However they are worded, all statements below give machine-learned estimates of the named method's results, not calculations or measurements. Some random noise has been added.

Going by estimated r2SCAN+rVV10, the separation energy per unit area (after relaxation, impurity kept on the side that minimizes the energy) for the CuAu (101)/SiC (11-20) (4H structure) boundary decorated with 10.3 N atoms per square nanometre (remark: this method failed its lab check) should be 2.0 J m⁻².
Estimated interfacial work of separation for a film of Cr (110) on TiO2 (100) (rutile structure) with a sheet density of 6.2e14 C atoms per cm² at the interface (remark: this method failed a lab check: a work of adhesion's change between two substrates) (estimated r2SCAN+rVV10): 1.3 J m⁻².
Method: estimated r²SCAN; property: work of separation (relaxed separated slabs minus the joined interface, per unit area, with the impurity on its preferred side); structure: the W (110)/LaOBr (001) (matlockite type) boundary decorated with S at an areal density of 10.5 nm^-2 (remark: not checked against measurements); value: 0.0 J m⁻².
Estimated r²SCAN | MoB2 (10-14) (rhombohedral MoB2 type) covered first with H at 5.3 atoms per nm² and then with In (101) (remark: not checked against measurements) | work of separation (relaxed, with the impurity staying on whichever surface gives the lower energy) | about 1.1 J m⁻²
Method: estimated r²SCAN; property: relaxed separation work; structure: the Au (001)/Y2SiO5 (-111) (X2 oxyorthosilicate type) interface with B at a coverage of 0.45 ML (remark: not checked against measurements); value: about 0.7 J m⁻².
Evaluating the relaxed work of separation (impurity left on the energetically preferred surface) for Ag (111) deposited over an amount of C equivalent to 3/4 ML on Hf-terminated HfB2 (0001) (aluminium diboride type) (remark: not checked against measurements) with estimated r²SCAN gives 1.6 J m⁻².
Going by estimated r²SCAN, the work of separation for a film of Cu (111) on Mo2N (001) (anti-anatase type) with S at a dose of 1.2e15 cm^-2 at the interface (remark: not checked against measurements) should be 1.13 J m⁻².
Using estimated r2SCAN+rVV10, we find that the work of adhesion (energy per area to part the interface into relaxed surfaces, leaving the impurity where the energy is lower) for the TiN (001)/TiB (210) (FeB type) stack with 6.4e14 Cl atoms per square centimetre between the layers (remark: this method has passed no lab check, and failed one on pairs that react) is 0.7 J m⁻².
For the RuAl (110)/MoB (112) (α-MoB type) stack with Al at a coverage of 0.58 ML between the layers (remark: not checked against measurements), estimated r²SCAN gives the relaxed separation energy per unit area as 2.96 J m⁻².
The estimated r2SCAN+rVV10 functional places the relaxed adhesion energy (work per area to split the interface, minimized over which surface keeps the impurity) for Nb (110)/ZrO2 (101) (tetragonal zirconia structure) with H impurities at 4.4e14 cm⁻² between film and substrate (remark: this method failed a lab check: a work of adhesion's change between two substrates) at about 1.8 J m⁻².
This section concerns the interface between Ni (001) and SrO-terminated SrTiO3 (001) (cubic perovskite type) containing 4.0 atoms/nm² of O (remark: not checked against measurements), whose interfacial work of separation in estimated r²SCAN is about 0.5 J m⁻².
The estimated r²SCAN prediction for the work of separation after relaxation of the Os (0001)/Nb2O5 (111) (B-type pentoxide type) junction incorporating Mn at a coverage of 1/4 ML (remark: not checked against measurements) is 1.90 J m⁻².
Estimated r2SCAN+rVV10 puts the work of separation (relaxed separated slabs minus the joined interface, per unit area, with the impurity on its preferred side) for the CuAu (101)/Ti-terminated TiB2 (0001) (aluminium diboride type) junction incorporating O at a dose of 1.2e15 cm^-2 (remark: this method has passed no lab check, and failed one on pairs that react) at 0.6 J m⁻².
For the Au (001)/VB (111) (CrB type) boundary decorated with 1.9 S atoms per square nanometre (remark: this method has passed no lab check, and failed one on pairs that react), the relaxed work of separation expected from estimated r2SCAN+rVV10 is 2.2 J m⁻².
Modelling Ga (010)/TiO2 (110) (rutile structure) with H at an areal density of 9.6 nm^-2 between film and substrate (remark: not checked against measurements) with estimated r²SCAN, one finds that the relaxed work of separation (impurity left on the energetically preferred surface) is about 0.5 J m⁻².
